amorphous Ta–Ge–Ga–Sr–O (22.7 at.% Ta, 3.4 at.% Ge, 2.2 at.% Ga, 2.5 at.% Sr and 69.3 at.% O) by ML-r2SCAN with HSE06's shift (remark: a learned potential made the glass; this method failed a lab check) => estimated Tauc bandgap Eg 4.8 eV
amorphous Te–Hf–Ga–O (18.5 at.% Te, 10.3 at.% Hf, 5.5 at.% Ga and 65.8 at.% O) by ML-r2SCAN with HSE06's shift (remark: a learned potential made the glass; this method failed a lab check) => estimated Tauc bandgap Eg 3.8 eV
amorphous Zr–Si–Hf–O (19.3 at.% Zr, 11.7 at.% Si, 2.3 at.% Hf and 66.7 at.% O) by ML-r2SCAN with HSE06's shift (remark: a learned potential made the glass; this method failed a lab check) => estimated Tauc bandgap Eg 5.4 eV
amorphous Si37B35Al28 oxynitride with 35% N by ML-r2SCAN with HSE06's shift (remark: a learned potential made the glass; this method failed a lab check) => estimated Tauc bandgap Eg 5.4 eV
amorphous Zr–Ti–W–O (16.4 at.% Zr, 14.8 at.% Ti, 1.6 at.% W and 67.2 at.% O) by ML-r2SCAN with HSE06's shift (remark: a learned potential made the glass; this method failed a lab check) => estimated Tauc bandgap Eg 4.2 eV
amorphous GeSbTeSe (atomic ratio Ge:Sb:Te:Se = 22:26:20:32) by ML-r2SCAN with HSE06's shift (remark: a learned potential made the glass; this method failed a lab check) => estimated Tauc bandgap Eg 0.7 eV
amorphous GeTeSe (atomic ratio Ge:Te:Se = 21:54:25) by ML-r2SCAN with HSE06's shift (remark: a learned potential made the glass; this method failed a lab check) => estimated Tauc bandgap Eg 0.8 eV
amorphous YTiSe (atomic ratio Y:Ti:Se = 61:4:35) by ML-r2SCAN with HSE06's shift (remark: a learned potential made the glass; this method failed a lab check) => estimated Tauc bandgap Eg 2.6 eV
amorphous Si94B6 oxynitride with 80% N by ML-r2SCAN with HSE06's shift (remark: a learned potential made the glass; this method failed a lab check) => estimated Tauc bandgap Eg 4.6 eV
amorphous Zr–La–O (22.4 at.% Zr, 13.1 at.% La and 64.5 at.% O) by ML-r2SCAN with HSE06's shift (remark: a learned potential made the glass; this method failed a lab check) => estimated Tauc bandgap Eg 5.2 eV
amorphous Pb–Ti–Zr–Hf–O (10.7 at.% Pb, 10 at.% Ti, 9.2 at.% Zr, 7 at.% Hf and 63.1 at.% O) by ML-r2SCAN with HSE06's shift (remark: a learned potential made the glass; this method failed a lab check) => estimated Tauc bandgap Eg 3.8 eV
amorphous Zr61Mo26Ge13 oxide by ML-r2SCAN with HSE06's shift (remark: a learned potential made the glass; this method failed a lab check) => estimated Tauc bandgap Eg 4.1 eV